Surrogate-model predictions

According to ML-r2SCAN+rVV10, Fe3Al2Si4(001) grown on Pb(110) has an interfacial work of separation of 1.75 J/m^2.

At the ML-r2SCAN+rVV10 level, Pd2Si(0001) grown on CoSi(111) shows an interfacial work of separation of 4.36 J/m^2.